Estimated by a model fitted to DFT

Task: estimate the ML-HSE06 result for B on Hf's site next to Si on Hf's site in monoclinic HfO2.
Answer: pair binding energy (B_Hf(+2) + Si_Hf(+1) → B_Hf–Si_Hf(+3)) 0.88 eV

Task: estimate the ML-HSE06 result for Te on Si's site next to interstitial Fe in diamond cubic Si (Fd-3m).
Answer: binding energy (positive if they attract) (between neutral defects) 0.43 eV

Task: estimate the ML-HSE06 result for substitutional Ga on the Al site and interstitial Fe on neighbouring sites in wurtzite AlN.
Answer: complex binding energy for total charge +1 0.05 eV

Q: What does ML-estimated HSE06 give for S substituting for C adjacent to one Pt atom in place of a host Si atom in 3C-SiC (F-43m) (remark: shallow levels aren't counted)?
A: The ε(+2/+1) referenced to the valence band edge is 0.21 eV.

Task: estimate the ML-HSE06 result for substitutional Fe on the Al site paired with Si occupying one Al site at nearest-neighbour distance in α-Al2O3.
Answer: neutral binding energy 4.03 eV

Q: What does ML-predicted HSE06 give for Al replacing a C atom paired with an In atom occupying a C site in diamond (remark: shallow levels aren't counted)?
A: The thermodynamic charge transition level (+1/0) from the valence band is 0.79 eV.